Surrogate-model predictions

wurtzite GaN in P63mc, complex of the Ga vacancy and a Ga vacancy | ML-estimated HSE06 | reaction energy gain for v_Ga(0) + v_Ga(0) → v_Ga–v_Ga(0) 1.22 eV
hafnon, HfSiO4, nearest-neighbour configuration of the Zn-on-Hf substitution and Mn substituting for Hf | ML-HSE06 (remark: shallow levels aren't counted) | -1/-2 level relative to the VBM 1.85 eV
Hf0.5Zr0.5O2 in hafnia's polar orthorhombic form, with Hf and Zr in alternate (001) planes, complex of Sc at a site normally held by Hf and the Sc-on-Zr substitution at nearest-neighbour separation | surrogate HSE06 | binding energy (positive if they attract) (Sc_Hf(-1) + Sc_Zr(-1) → Sc_Hf–Sc_Zr(-2)) -0.12 eV
4H-SiC, Be on the C site beside a B atom occupying a Si site | ML-HSE06 | pair binding energy for a Fermi level at the conduction band's bottom -1.11 eV
α-Al2O3, substitutional Sb on the Al site immediately neighbouring the H_i defect | ML-estimated HSE06 | binding energy at E_F = the conduction band's bottom -0.04 eV
diamond cubic Si in Fd-3m, Ag on Si's site next to Se on Si's site | estimated HSE06 (remark: shallow levels aren't counted) | transition level above valence band (0/-1) 0.96 eV
monoclinic HfO2, Sc_Hf substitutional defect adjacent to one N atom in an interstitial position | ML-HSE06 (remark: shallow levels aren't counted) | transition level above valence band (-2/-4) 3.94 eV
C in Fd-3m, O on C's site next to Te on C's site | estimated HSE06 | binding energy (positive if they attract) (O_C(0) + Te_C(0) → O_C–Te_C(0)) 5.64 eV
2H-WSe2, Se on W's site next to interstitial Co | estimated HSE06 (remark: shallow levels aren't counted) | CBM-referenced depth of ε(+1/0) 0.96 eV
wurtzite ZnO in P63mc, complex of C at an O site and La substituting for Zn | ML-estimated HSE06 (remark: shallow levels aren't counted) | thermodynamic +2/+1 level above the valence band 0.67 eV
α-quartz SiO2 in P3221, first-neighbour pair formed by Cd on the Si sublattice and the Si_i defect | ML-HSE06 (remark: shallow levels aren't counted) | location of ε(0/-1) above the valence band edge 5.39 eV
rutile SnO2, Si replacing a Sn atom beside C substituting for O | ML-estimated HSE06 (remark: shallow levels aren't counted) | +6/+4 level, VBM-referenced 1.07 eV
cuprite Cu2O, O on the Cu site beside a Hf atom occupying a Cu site | ML-predicted HSE06 | binding energy of the neutral pair 1.98 eV
zinc-blende GaAs, Sr occupying one Ga site with one F atom in place of a host As atom as its nearest neighbour | ML-estimated HSE06 | binding energy (attraction positive) for F_As(0) + Sr_Ga(-1) → F_As–Sr_Ga(-1) 1.6 eV
La2O3 in P-3m1, Ta migration by the interstitial mechanism, hexagonal, charge +1 | estimated r2SCAN | migration enthalpy 1.57 eV
rhombohedral LaAlO3, titanium in place of one lanthanum atom next to an extra, interstitial carbon atom | ML-estimated HSE06 (remark: shallow levels aren't counted) | +1/0 level relative to the VBM 3.28 eV
α-quartz GeO2 in P3121, Cu_Ge substitution next to an extra, interstitial cobalt atom | estimated HSE06 | binding energy of the pair in charge state -2 3.44 eV
ZB InP, Ni atom at an interstitial site beside a C interstitial | surrogate HSE06 | fixed-charge binding energy for C_i(-1) + Ni_i(0) → C_i–Ni_i(-1) 0.77 eV
ZnS in F-43m, Li migration by the interstitial mechanism, zinc-blende, charge +1 | ML-estimated HSE06 | energy barrier for diffusion (excluding formation) 0.55 eV
wurtzite AlN in P63mc, extra Cl atom between lattice sites with Ge occupying one Al site as its nearest neighbour | ML-HSE06 | Fermi-level-dependent binding energy at mid-gap -0.06 eV
cubic Y2O3 in Ia-3, Sc substituting for Y beside S in place of one O atom | ML-HSE06 | binding energy (positive if they attract) (S_O(+2) + Sc_Y(0) → S_O–Sc_Y(+2)) 0.69 eV
beta-Si3N4, C atom occupying a Si site next to a Nb atom occupying a Si site | ML-HSE06 (remark: shallow levels aren't counted) | -3/-4 level relative to the VBM 5.69 eV
magnesium oxide in Fm-3m, No. 225, interstitial Ni paired with interstitial vanadium | estimated HSE (remark: shallow levels aren't counted) | (3+/2+) CTL above the VBM 3.25 eV
zinc blende SiGe in #216, tin-for-silicon substitution next to vanadium in an interstitial position, long-range-ordered alloy | surrogate HSE06 | association energy (energy cost of separating the pair) for Sn(Si)^0 + vanadium(i)^0 -> (Sn(Si)–vanadium(i))^0 0.16 eV